formula, symmetry, theory, estimated smallest valence-to-conduction band separation at the same k-point [eV]
GaSnO₄, "P2₁/c, monoclinic", ML-GW (G0W0@r²SCAN), 2.92